Surrogate-model predictions

rhombohedral bismuth (01-12) grown on cubic indium antimonide (110) by surrogate r2SCAN+rVV10 (remark: this method failed a lab check: work of separation) -> work per unit area to separate the interface into two free surfaces 0.64 J m-2